Machine-learning estimates for materials that may not exist (not calculations).

Q: What does ML-DFT-r2SCAN give for ordered TbSe0.5S0.5 (R-3m, No. 166)?
A: The reflectivity at the dip wavelength is 13.7 %.